* tetragonal Ti3GeO8 [P4_122, No. 91], oxygen monovacancy: ML-DD-RSH-CAM (remark: further charges may be stable) (+1/0) charge transition level above the VBM 4.55 eV